Estimates, from a fitted model

# ML-estimated band gap [electronvolts]; ML-estimated melting point [K]; ML-estimated bulk modulus [GPa]; ML-estimated shear modulus [GPa]
Rb2CuBr2.24Cl1.76 = 1.9, 670, 16.9, 6.7
VInCu2S4 = 1.5, 1300, 56, 23
Bi1.2Sb0.8Se2.73S0.27 = 0.8, 920, 36.2, 16
Tl2Ge(AsSe3)2 = 1.3, 640, 22.9, 11
Na6ZnS4 = 3.4, 1200, 33.5, 18
Pr0.732Eu1.098Ta15O32 = 0.41, 2100, 172, 78
Zn2NF = 3.3, 1500, 104, 41
Ba3Sn1.45Sb1.55S8 = 1.9, 1200, 37.8, 21
Cd3Bi6Cr2C2O19 = 2.4, 1300, 92, 36
Pr0.92Nd0.08ZnAsO = 1.7, 1800, 83, 43
Ca0.1Sr0.9Zn2P2 (P-3m1, No. 164) = 1.6, 1600, 67, 45
Lu0.2Yb0.8VO4 = 3.7, 2100, 144, 56
Mn2CrS5 = 0.9, 1300, 57, 30
As2ZnGe0.9Sn0.1 = 1.1, 1100, 69, 39
Sr0.1Pb0.9S = 0.9, 1300, 51, 28
TiSnN2 (Pna21, No. 33) = 1.2, 1500, 110, 65
Cu0.6Ag0.4Hg2InS4 = 0.9, 1100, 58, 18
La3Lu4Co3As3O9 = 0.75, 2000, 110, 54
KCaPO4 = 7.7, 1600, 62, 35
RbCBr3 = 3.7, 510, 9.0, 4.7
InI0.5Br0.5O = 2.7, 1200, 32.0, 17
BiS0.95Se0.05I (Pnma, No. 62) = 1.5, 810, 23.5, 12
SnTeSe = 0.63, 870, 32.4, 16
Hg0.99Mn0.01Cr2S4 (Fd-3m, No. 227) = 1.3, 1500, 93, 31
Rb0.8K0.2F (Fm-3m, No. 225) = 9.9, 1000, 28.7, 14
Na5Nb2BiPt2O13 = 2.0, 1300, 94, 43
Al0.1Cd0.67Sb0.33Te0.9 = 1.1, 930, 29.4, 14
Y3Cu0.3Ag0.7SnS7 = 2.2, 1500, 66, 30
CaMn2P1.9As0.1 = 0.9, 1600, 63, 41
Y0.15Sc0.85GdS3 = 2.0, 1700, 83, 38
K2Zn(CO3)2 = 5.7, 930, 50.1, 25
Ag2P2PdS0.04O6.96 = 2.5, 1000, 56, 13